Machine-learning estimates, not calculations

Within ML-estimated r2SCAN+rVV10, Li(110) on TiO2-ended SrTiO3(001) (cubic perovskite structure) (remark: this method failed a lab check: a work of adhesion's change between two substrates) is found to have an interface separation energy of 2 J/m^2.
Pmc21 ScAlN2(010) [wurtzite (10-10)] on F-43m TiNiSn(110) was studied in ML-estimated r2SCAN+rVV10, where its work of separation per unit area equals 2.21 J/m^2.
a Ta4AlC3 (0001) (P63/mmc)/Ti5Al2C3 (0001) (R-3m) stack was studied in ML-estimated r2SCAN+rVV10, where its work of separation per unit area equals 5.23 J/m^2.
Fm-3m Rh(111) on Cmcm CaSO4(100) was studied in ML-estimated r2SCAN+rVV10 (remark: this method failed a lab check: work of separation), where its work of separation per unit area equals 0.57 J/m^2.
Within ML-estimated r2SCAN+rVV10, Fm-3m Ag(100) on Pnma SrZnO2(001) (remark: this method failed a lab check: work of separation) is found to have a work of separation per unit area of 1.19 J/m^2.
a PtSi (011) (Pnma)/Pd4S (110) (P-421c) stack was studied in ML-estimated r2SCAN+rVV10, where its work of separation per unit area equals 3.83 J/m^2.
RuAl (110) deposited on CaWO4 (001) was studied in ML-estimated r2SCAN+rVV10 (remark: this method failed a lab check: a work of adhesion's change between two substrates), where its interface separation energy equals 0.87 J/m^2.
a CoSn (0001) (P6/mmm)/HfRu (110) (Pm-3m) stack was studied in ML-estimated r2SCAN+rVV10, where its work of separation per unit area equals 4.35 J/m^2.
a Pt (111) (Fm-3m)/Cu2CdSiS4 (010) (Pmn21) stack was studied in ML-estimated r2SCAN+rVV10 (remark: this method failed a lab check: work of separation), where its work of separation per unit area equals 1.44 J/m^2.
a Ta2GaC (0001) (P63/mmc)/PbI2 (0001) (P63mc) stack was studied in ML-estimated r2SCAN+rVV10 (remark: this method failed a lab check: work of separation), where its work of separation per unit area equals 0.7 J/m^2.
Sn (100) deposited on TaB (111) was studied in ML-estimated r2SCAN+rVV10 (remark: this method has passed no lab check, and failed one on pairs that react), where its interface separation energy equals 2.31 J/m^2.
a CuAlO2 (01-12) (R-3m)/SrF2 (110) (Fm-3m) stack was studied in ML-estimated r2SCAN+rVV10, where its work of separation per unit area equals 0.84 J/m^2.
Within ML-estimated r2SCAN+rVV10, a Ta5N6 (0001) (P63/mcm)/Pt2B (0001) (P63/mmc) stack is found to have a work of separation per unit area of 3.65 J/m^2.
Within ML-estimated r2SCAN+rVV10, Ba(110) on Hf-ended SrHfO3(101) (orthorhombic perovskite structure) (remark: this method failed a lab check: a work of adhesion's change between two substrates) is found to have an interface separation energy of 1.42 J/m^2.
a LaMg3 (110) (Fm-3m)/ScGe (010) (Cmcm) stack was studied in ML-estimated r2SCAN+rVV10, where its work of separation per unit area equals 1.49 J/m^2.
P-3m1 Pd3P2S8(0001) on P63mc InN(0001)B was studied in ML-estimated r2SCAN+rVV10, where its work of separation per unit area equals 0.69 J/m^2.
Within ML-estimated r2SCAN+rVV10, a Ru7B3 (11-20) (P63mc)/HfRu (100) (Pm-3m) stack is found to have a work of separation per unit area of 5.57 J/m^2.
Within ML-estimated r2SCAN+rVV10, a CoGa3 (111) (P42/mnm)/CuI (111)B (F-43m) stack (remark: this method failed a lab check: work of separation) is found to have a work of separation per unit area of 0.69 J/m^2.
Within ML-estimated r2SCAN+rVV10, Fm-3m Cu(110) on R3m BaTiO3(11-20) (remark: this method failed a lab check: work of separation) is found to have a work of separation per unit area of 1.03 J/m^2.
Within ML-estimated r2SCAN+rVV10, P63/mmc Co(0001) on P63/m Si3N4(10-10) (remark: this method failed a lab check: work of separation) is found to have a work of separation per unit area of 2.41 J/m^2.
Within ML-estimated r2SCAN+rVV10, a Ni2B (101) (I4/mcm)/AgCl (100) (Fm-3m) stack (remark: this method failed a lab check: work of separation) is found to have a work of separation per unit area of 1.59 J/m^2.
Im-3m Cs(100) on P63/mmc NiSb(10-11) was studied in ML-estimated r2SCAN+rVV10, where its work of separation per unit area equals 1.04 J/m^2.
Within ML-estimated r2SCAN+rVV10, a ScAlN2 (110) (Pmc21) [wurtzite (10-10)]/Rb2O (110) (Fm-3m) stack is found to have a work of separation per unit area of 1.98 J/m^2.
a VIr3 (100) (Pm-3m)/HfS2 (0001) (P-3m1) stack was studied in ML-estimated r2SCAN+rVV10 (remark: this method failed a lab check: work of separation), where its work of separation per unit area equals 1.59 J/m^2.